Values estimated by a neural network for known or invented materials (not calculations).

crystal, space group, method, ionic permittivity
AgInW₂O₈, No. 13, ML-r2SCAN, 8.9